1. rhombohedral CaCo₃FeO₈ (No. 160): ML-r2SCAN+U shifted to the HSE06 gap lowest photon energy with direct absorption coefficient α_dir ≥ 10 μm⁻¹ 2.2 eV